- GaH$_{12}$Ir$_{2}$C$_{2}$N [P1, #1]: ML-r2SCAN + spin-orbit coupling spin splitting of the valence band 43.3 meV
- KBr$_{2}$ [Pnna, #52]: ML-r2SCAN + spin-orbit coupling spin splitting of the valence band 0.0 meV
- HgPdTeO6 [P-31c]: ML-r2SCAN + spin-orbit coupling spin splitting of the valence band 0.0 meV
- LaAg$_{2}$SbW$_{3}$O$_{14}$ [P$\bar{1}$, #2]: ML-r2SCAN + spin-orbit coupling spin splitting of the valence band 0.0 meV
- C7H8N2O4S [P-1]: ML-r2SCAN + spin-orbit coupling spin splitting of the valence band 0.0 meV
- CsRb$_{2}$Ge$_{2}$Cl$_{7}$ [C2/m, #12]: ML-r2SCAN + spin-orbit coupling spin splitting of the valence band 0.0 meV
- Ca$_{3}$HfO$_{5}$ [P6$_{3}$/mmc, #194]: ML-r2SCAN + spin-orbit coupling spin splitting of the valence band 0.0 meV
- Ca$_{2}$Pt$_{3}$O$_{8}$ [R$\bar{3}$m, #166]: ML-r2SCAN + spin-orbit coupling spin splitting of the valence band 0.0 meV
- CsCu2ICl2 [P21/m]: ML-r2SCAN + spin-orbit coupling spin splitting of the valence band 0.0 meV
- C$_{16}$H$_{16}$N$_{2}$O$_{10}$Zn [P1, #1]: ML-r2SCAN + spin-orbit coupling spin splitting of the valence band 0.0 meV
- NaFe4Br5 [P21/m]: ML-r2SCAN + spin-orbit coupling spin splitting of the valence band 0.0 meV
- InSiSe [Pmn2$_{1}$, #31]: ML-r2SCAN + spin-orbit coupling spin splitting of the valence band 0.6 meV
- K4BaSr3U2S12 [Imm2]: ML-r2SCAN + spin-orbit coupling spin splitting of the valence band 0.4 meV
- Y$_{9}$Sc$_{3}$Al$_{4}$Se$_{24}$ [Cmc2$_{1}$, #36]: ML-r2SCAN + spin-orbit coupling spin splitting of the valence band 0.0 meV
- Ge$_{2}$S$_{3}$ [Pnma, #62]: ML-r2SCAN + spin-orbit coupling spin splitting of the valence band 0.0 meV
- K$_{2}$Mo$_{2}$O$_{7}$ [Imma, #74]: ML-r2SCAN + spin-orbit coupling spin splitting of the valence band 0.0 meV